Estimates for ideal, clean interfaces

Q: What does surrogate r²SCAN+rVV10 give for a film of LiTl(100) on PtSi(011)?
A: The work of separation is 1.91 J/m².

Task: estimate the surrogate r²SCAN+rVV10 result for a film of HoHg(110) on Ti2O3(0001).
Answer: work of separation 2.46 J/m²

Task: estimate the surrogate r²SCAN+rVV10 result for a film of Sc3InN(100) on MgCu2(100).
Answer: work of separation 2.56 J/m²

Q: What does surrogate r²SCAN+rVV10 give for a film of Mo2GaC(0001) on HfSi2(010)?
A: The work of separation is 5.22 J/m².

Task: estimate the surrogate r²SCAN+rVV10 result for Pt(111) on top of molybdenum disilicide-type WSi2(001) (remark: this method has passed no lab check, and failed one on pairs that react).
Answer: work of separation 4.87 J/m²

Q: What does surrogate r²SCAN+rVV10 give for a film of MoB2(01-12) on HfS2(0001) (remark: this method failed a lab check: work of separation)?
A: The work of separation is 1.16 J/m².

Task: estimate the surrogate r²SCAN+rVV10 result for Fm-3m ScSe(100) on P4/nmm WO3(001) (remark: this method failed a lab check: work of separation).
Answer: work of separation 1.35 J/m²

Task: estimate the surrogate r²SCAN+rVV10 result for I4/mmm XeF2(101) on P4/nmm NdSF(001).
Answer: work of separation 0.68 J/m²